Ca2MgO3 (Cmc21) was studied in ML-r²SCAN, where its phonon cut-off frequency ν_max equals 662 1/cm.
Within ML-r²SCAN, Ta2PdIn3 (P63/mmc) is found to have a ρλ of 24.4 ×10⁻¹⁶ Ω m².
tetragonal Zr4CuPd5 (P4/mmm) was studied in ML-r²SCAN, where its elastic tensor component C13 equals 128 GPa.
rhombohedral SnAg6Tl3La3Br20 (R3) was studied in ML-r2SCAN+rVV10, where its m_h* (∥ c) equals 4.5 m_e.
Within ML-r²SCAN, Hf2ZrAlN (P4/mmm) is found to have a light transmittance τ_v of a 10 nm layer of 21.7 %.
V6ZrW (Amm2) was studied in ML-r²SCAN, where its max. plasma freq. equals 4.25 eV.
Within ML-r2SCAN+rVV10, rhombohedral Sr8GeN4 (R-3m) is found to have an ε_2^inter(5 eV) of 3.91.
Within ML-r2SCAN and r2SCAN+rVV10, trigonal Mg2BaAs2 (P-3m1) is found to have a normal-incidence reflectance below the band gap of 0.225.
a-Si0.63La0.37OxNy (N/(N+O) = 0.5) was studied in ML-r2SCAN+rVV10 (remark: a learned potential made the glass), where its average cation coordination number equals 5.10.
Mo on As's site in Hg3(AsO4)2 (P21/c) was studied in ML-r2SCAN with HSE06 band edges (remark: further charges may be stable), where its (0/1+) donor level below the conduction band equals 0.01 eV.
tetragonal Sn2PdRuMg (I-4m2) was studied in ML-r²SCAN, where its light transmittance τ_v of a 10 nm layer equals 29.9 %.
Within ML-r2SCAN+rVV10 shifted to the HSE06 gap, CoRu11O48 (P1) is found to have an index of refraction at 589 nm of 2.40.
Ga2AlAs3 (I-4m2) was studied in ML-r2SCAN+rVV10 and r2SCAN, where its e⁻ polaron eff. mass equals 0.092 m_e.
Within ML-r²SCAN, tetragonal In9Rh2La (I41/amd) is found to have a hyperbolic window width of 0.000 eV.
monoclinic Sm2Cs3HS4O9 (C2/c) (300 K) was studied in ML-r²SCAN, where its κ-weighted median phonon relaxation time equals 5.3 ps.
Within ML-r²SCAN, LaCu3Te3 (Pnnm) is found to have a r2SCAN gap without SOC of 0.53 eV.